To the reader: each result here is what a machine-learned model estimates the named functional would give, not a calculation or measurement. Some random noise has been added.

Surrogate DFT-HSE06 Eb for neutral defects (positive if bound) for a sodium substitutional on germanium neighboring a silicon-site vacancy (Na_Ge–V_Si) in zinc-blende Si0.5Ge0.5 (compositionally ordered alloy): 2.7 eV.
The binding energy of the added interstitial obtained with surrogate DFT-HSE06 for the Al2V cluster in α-Ge after capturing one W atom in an interstitial position (remark: all defects neutral) is about 2.8 eV.
The E_b (isolated defects minus complex) for neutral defects for the Ca_Ga–Li_Ga complex in GaSb, according to surrogate DFT-HSE06, is 0.82 eV.
The relaxed adhesion energy (work per area to split the interface, minimized over which surface keeps the impurity) for the Cu(111)/Li2SiO3(100) stack with C at 0.62 monolayer coverage between the layers (remark: not checked against measurements), according to surrogate DFT-r2SCAN, is 0.07 J m⁻².
The surrogate DFT-r2SCAN prediction for the relaxed work of separation (impurity left on the energetically preferred surface) of the V(110)/La2SiO5(-101) interface with Mg at 8.3 atoms per nm² (remark: not checked against measurements) is 0.92 J m⁻².
The surrogate DFT-HSE06 functional places the trap binding energy (last interstitial only, all species neutral, positive if trapped) for the defect in diamond cubic Si (Fd-3m) made by adding interstitial C to a complex of one vacancy and two Ge on adjoining lattice sites at 5.6 eV.
The value we adopt for the surrogate DFT-HSE06 Eb for neutral pair from neutral constituents (> 0 is attractive) of Hfᵢ–Auᵢ in 2H-tungsten diselenide (P6₃/mmc) is 0.94 eV.
Applied to an interface holding 6.3e14 F atoms per square centimetre between Co(0001) and Y2O3(110) (remark: not checked against measurements), surrogate DFT-r2SCAN gives the relaxed adhesion energy (work per area to split the interface, minimized over which surface keeps the impurity) as 1.6 J m⁻².
For Hf at an interstitial site paired with N on the As site in GaAs, the surrogate DFT-HSE06 complex binding energy (neutral pair from neutral constituents, positive = bound) is 1.2 eV.
[surrogate DFT-r2SCAN] The relaxed separation energy per unit area for Cu3Au(111) in contact with CaF2(111) across an interface containing Cl at a coverage of 1/2 ML (remark: not checked against measurements) is 0.1 J m⁻².
Turning to In substituting for Si at the interface between Ca (fcc) and Si(001) (remark: an idealized interface), the surrogate DFT-r2SCAN energy of segregation (dopant at the optimal interface site minus dopant in the semiconductor) amounts to -1.4 eV.
In surrogate DFT-HSE06, the total association energy (energy released when the vacancy and all dopants come together, all species neutral) associated with the ZnC2V cluster in diamond-cubic Ge (Fd-3m) is 1.1 eV.
The surrogate DFT-HSE06 binding energy Eb (neutral pair from neutral constituents, energy cost of separating the pair) for the Sc–Sr complex (Sc_Si–Sr_Si) in Si is about 2.53 eV.
The surrogate r2SCAN+rVV10 relaxed work of separation for the Ag(111)/Ti-terminated Ti2SC(0001) junction incorporating a sheet density of 9.7e14 N atoms per cm² (remark: this method has passed no lab check, and failed one on pairs that react) is about 1.3 J m⁻².
What does surrogate DFT-r2SCAN give for the minimum segregation energy (interface minus semiconductor interior, at the most favourable site) of an interstitial Zn atom at the interface between Sb (arsenic type) and Si(110) (remark: an idealized interface)? -2.19 eV.
Based on surrogate DFT-HSE06, the Eb (positive = bound) for neutral defects for S on Ge's site next to interstitial Au in diamond-cubic Ge (Fd-3m) is estimated at 1.7 eV.
